Surrogate-model predictions

Task: estimate the ML-estimated HSE06 result for a complex of sulfur at an oxygen site and interstitial cobalt in B4 ZnO.
Answer: binding energy (positive if they attract) (S_O(0) + Co_i(+1) → S_O–Co_i(+1)) 0.01 eV

Task: estimate the ML-r2SCAN result for Ti substituting C and migrating via a C vacancy carrying total charge -2 in SiC (P63mc) (4H).
Answer: hopping barrier for long-range diffusion 4.54 eV

Q: What does surrogate HSE06 give for a complex of a C_Al substitution and a Li_Al substitution in theta-Al2O3 (remark: shallow levels aren't counted)?
A: The thermodynamic -1/-3 level above the valence band is 5.7 eV.

Task: estimate the estimated HSE06 result for a complex of the Re-on-Zr substitution and Zn occupying one Zr site at nearest-neighbour separation in Hf0.5Zr0.5O2 in hafnia's polar orthorhombic form, with Hf and Zr in alternate (001) planes (remark: shallow levels aren't counted).
Answer: ε(+1/0) above the valence band maximum 2.88 eV

Task: estimate the ML-estimated HSE06 result for the first-neighbour pair formed by an extra Na atom between lattice sites and the Mn_i defect in polar orthorhombic HfO2.
Answer: binding energy (positive if they attract) (Mn_i(0) + Na_i(+1) → Mn_i–Na_i(+1)) 0.13 eV

Q: What does estimated HSE06 give for S migration by the interstitial mechanism in C (Fd-3m) (diamond-cubic, charge -2)?
A: The migration barrier is 3.49 eV.

Task: estimate the estimated HSE06 result for the C_i defect directly beside substitutional P on the In site in zinc-blende InP (remark: shallow levels aren't counted).
Answer: transition level above valence band (+2/+1) 0.47 eV

Q: What does surrogate r2SCAN give for substitutional Sr on the Si sublattice diffusing with a Si vacancy in CoSi2 (Fm-3m) (fluorite-type)?
A: The activation energy for migration is 2.44 eV.

Q: What does estimated HSE06 give for Ag on Y's site next to interstitial Cu in cubic Y2O3?
A: The pair binding energy for a Fermi level at mid-gap is 1.27 eV.

Task: estimate the ML-HSE06 result for a pair made of a vanadium interstitial defect and a substitutional P impurity at the O site in monoclinic ZrO2.
Answer: binding energy (positive if they attract) (Fermi level at the host's own trapped hole's level) -4.06 eV

Q: What does estimated HSE06 give for a complex of a carbon atom occupying a zinc site and lithium in place of one zinc atom in zinc-blende ZnSe?
A: The binding energy (positive if they attract) (Fermi level at mid-gap) is 0.95 eV.

Task: estimate the ML-predicted HSE06 result for O on N's site next to Y on Si's site in beta-Si3N4 (P63/m) (remark: shallow levels aren't counted).
Answer: (0/-2) level measured from the valence band maximum 4.71 eV

Task: estimate the ML-predicted HSE06 result for one Pd atom in place of a host Si atom in the first coordination shell of the In_Si substitutional defect in silicon (remark: shallow levels aren't counted).
Answer: transition level below conduction band (0/-1) 0.38 eV

Task: estimate the estimated HSE06 result for the 0 state of interstitial Ge in zinc-blende BAs.
Answer: migration barrier 1.42 eV

Task: estimate the estimated HSE06 result for Nb replacing an Al atom beside Mg in place of one Al atom in zinc-blende AlAs.
Answer: E_B (neutral) 1.56 eV

Q: What does ML-predicted HSE06 give for La on Ga's site next to W on Ga's site in cubic GaSb (remark: shallow levels aren't counted)?
A: The distance of the 0/-1 level below the conduction band is 0.05 eV.

Task: estimate the ML-estimated HSE06 result for a germanium interstitial next to a potassium atom at an interstitial site in alpha-quartz GeO2.
Answer: charge-neutral pair binding energy 1.52 eV

Task: estimate the surrogate HSE06 result for the Sc_W-Be_i pair in 2H-WS2 (P63/mmc).
Answer: binding energy for E_F pinned at the conduction band's bottom 1.09 eV

Task: estimate the ML-HSE06 result for the As_Ga-Cd_Ga pair in zinc-blende GaAs (F-43m).
Answer: binding energy (positive if they attract) (between neutral defects) 1.19 eV

Task: estimate the ML-HSE06 result for a single Cl interstitial and C on the Ga sublattice on neighbouring sites in α-GaN (remark: shallow levels aren't counted).
Answer: transition level below conduction band (+1/0) 1.02 eV

Q: What does estimated HSE06 give for the 1NN complex of an interstitial Cr atom with Mo occupying one Ga site in β-Ga2O3?
A: The charge-conserving binding energy for Mo_Ga(0) + Cr_i(0) → Mo_Ga–Cr_i(0) is 0.54 eV.

Q: What does ML-predicted HSE06 give for a nearest-neighbor pair of a Na_i interstitial and antimony substituting for germanium in zinc-blende SiGe (an ordered alloy) (remark: shallow levels aren't counted)?
A: The thermodynamic charge transition level (+2/0) from the valence band is 0.9 eV.

Q: What does ML-predicted HSE06 give for B on N's site next to Y on B's site in bulk hexagonal BN (remark: shallow levels aren't counted)?
A: The ε(+3/+2) − E_V is 0.5 eV.

Task: estimate the estimated HSE06 result for the +2 state of Te in interstitial configuration in InGaZnO4 (ordered crystalline).
Answer: rate-limiting migration barrier 1.16 eV

Q: What does estimated HSE06 give for one Li atom in place of a host In atom with Mn on the In sublattice as its nearest neighbour in bixbyite In2O3 (Ia-3)?
A: The pair binding energy at total charge 0 is 1.19 eV.

Q: What does ML-r²SCAN give for vacancy-assisted diffusion of substitutional vanadium on titanium sites in rock salt TiC (Fm3̄m, no. 225)?
A: The migration barrier is 5.16 eV.

Task: estimate the ML-HSE06 result for one Al atom in place of a host Cu atom in the first coordination shell of one As atom in place of a host Cu atom in cuprite Cu2O.
Answer: binding energy for Al_Cu(+1) + As_Cu(+1) → Al_Cu–As_Cu(+2) 0.17 eV

Task: estimate the ML-estimated HSE06 result for As at a site normally held by Si adjacent to interstitial K in α-quartz SiO2.
Answer: binding energy for E_F pinned at the valence band's top -1.13 eV

Q: What does ML-predicted r2SCAN give for the -1 state of H(i) in TiO2 (anatase)?
A: The rate-limiting migration barrier is 0.67 eV.

Task: estimate the ML-HSE06 result for Te substituting for O next to interstitial N in B1 MgO.
Answer: fixed-charge binding energy for Te_O(0) + N_i(+1) → Te_O–N_i(+1) 1.03 eV

Task: estimate the ML-estimated r2SCAN result for Cd interstitial [0] in ZrSiO4 (I41/amd) (zircon-type).
Answer: energy barrier for diffusion (excluding formation) 0.26 eV

Q: What does estimated r2SCAN give for Sc_int in charge state +3 in LiTaO3 (rhombohedral)?
A: The hopping barrier for long-range diffusion is 2.51 eV.